BaAu₄Al (C2/m, no. 12), neutral Al vacancy, Al-rich regime | ML-DFT-r2SCAN | defect formation energy: 1.34 eV
O-terminated diamond (110) contacted by Pt₃Ga | ML-DFT-r2SCAN | interface energy: 2.01 J/m²
crystalline Sr₃RuFe₄ deposited on a-HfO₂, with 4.5 interfacial O atoms per nm² | ML-DFT-r2SCAN (remark: a learned potential made the glass) | unrelaxed work of separation: 2.74 J/m²
Mn₅OF₁₁ (Ama2, no. 40) | ML-r2SCAN+U | hole mass: 4.1 m_e
melt-quenched amorphous Si₀.₅La₀.₃₉Al₀.₁₁O₁.₁₂₆N₀.₄₁₆ | ML-DFT-r2SCAN (remark: a learned potential made the glass) | predicted gap with tail states: 3.30 eV
RbY(SO₄)₂ (P2/c, no. 13) | ML-DFT-r2SCAN | hole mass: 9.6 m_e
melt-quenched amorphous 77.6HfO₂·20.4ZrO₂·2Y₂O₃ | ML-r2SCAN+rVV10 (remark: a learned potential made the glass) | density: 8.57 g/cm³
Zn₂Cd₃C₅N₁₀ (C2/c, no. 15), C self-interstitial | ML-r2SCAN with HSE06 band edges (remark: further charges may be stable) | transition level above valence band (0/-1): 2.73 eV
SrSnGe (Pm3̄n, no. 223) | ML-DFT-r2SCAN | plasma frequency: 3.37 eV
Tb3Ti5Al12Ni3Ge10 (Cm) | ML-DFT-r2SCAN | energy of formation: -0.56 eV/atom
RaLa4Ti4O15 (P-3c1) | ML-DFT-r2SCAN | shear modulus: 78 GPa
KHC2S5 (Pnma) | ML-DFT-HSE06 | predicted band gap: 3.13 eV
Mg2PbO4 (Imma) | ML-DFT-r2SCAN | bulk modulus: 131 GPa
Ba₂VS₄ (Cc, no. 9) | ML-r2SCAN+rVV10 | bulk modulus: 39.4 GPa
interface of GaP₀.₁₂₅As₀.₈₇₅ with GaP₀.₈₁₂₅As₀.₁₈₇₅, coherently strained to (001)-oriented GaAs₀.₆₂₅Sb₀.₃₇₅ | ML-HSE06 with spin–orbit coupling (remark: this method failed a lab check) | hole barrier from the first layer into the second: 0.14 eV
Ag₂CdSiSe₄ (I4̄2m, no. 121) | ML-r2SCAN and r2SCAN+rVV10 | electronic permittivity: 7.21
Sr (001) coating on MgO (001) (rock salt type) | ML-r2SCAN+rVV10 (remark: this method failed a lab check) | work of separation: 0.34 J/m²
a-SiO₂/a-HfO₂ heterostructure with a ternary oxide interlayer of 50 cation% Ca and 50 cation% Sn | ML-DFT-r2SCAN (remark: a learned potential made the glass; this method failed a lab check; the HfO2 is largely crystalline) | threshold shift: -0.467 V
TiMnMo₅N₆ (Pm, no. 6) | ML-DFT-r2SCAN | phonon-limited resistivity at 300 K: 57 μΩ cm
MgAg (100) [Pm3̄m] contact to TmOI (001) [P4/nmm] | ML-r2SCAN+rVV10 with HSE06 band edges (remark: this method failed a lab check; 4f levels left out) | electron barrier: 0.76 eV
Be₃Zn₃P₄ (Pmm2, no. 25), P vacancy | ML-r2SCAN with HSE06 band edges (remark: further charges may be stable) | transition level above valence band (0/-1): 0.79 eV
1L InSe contacted by Td-MoTe₂ | ML-r2SCAN+rVV10 with HSE06 band edges (remark: this method failed a lab check) | electron barrier: 0.73 eV
Tl₂MnSnS₄ (I4̄2m, no. 121), (102)-oriented surface | ML-DFT-r2SCAN | surface energy: 0.28 J/m2
Fe₃Ge₄ (C2/m, no. 12) | ML-DFT-r2SCAN (remark: without LO-TO splitting) | top optical phonon: 316 cm-1
Ga₅O₆(BO₃) (Cmc2₁, no. 36) | ML-r2SCAN+rVV10 | bulk modulus: 150 GPa
melt-quenched amorphous Si₈₇N₁₃ (mass density 2.543 g cm⁻³) | ML-r2SCAN+rVV10 (remark: a learned potential made the glass) | formation energy: 0.03 eV/atom
Au(111) on ThO2(111) (fluorite structure) | ML-r2SCAN+rVV10 with HSE06 band edges | electron barrier: 3.35 eV
Ba₂ZnBi₂ (010) [Ibam]/RuSe₂ (100) [Pa3̄] junction | ML-r2SCAN+rVV10 with HSE06 band edges | valence offset (film less substrate): 1.40 eV
melt-quenched amorphous 81.3SnO₂·9.9Ga₂O₃·8.8WO₃ | ML-r2SCAN+rVV10 (remark: a learned potential made the glass) | density: 6.43 g/cm³
MgBeSe₂ (P4̄2₁m, no. 113), migration of the Be interstitial, ion charge: 2, path: the easiest | ML-HSE06 on a learned potential's paths | migration barrier: 0.58 eV
Pb (111) coating on ThO₂ (111) (fluorite type) | ML-r2SCAN+rVV10 (remark: this method failed a lab check) | work of separation: 0.46 J/m²
Y2MgZn4N3 (Cmcm) | ML-r2SCAN, quasi-harmonic to first order | mean linear thermal expansion at 300 K by r2SCAN: 13.0 10⁻⁶/K